Crystal  Symmetry  Functional  Single-crystal elastic constant C13 [GPa]
CuRu2BeP  I4mm  ML-r²SCAN  153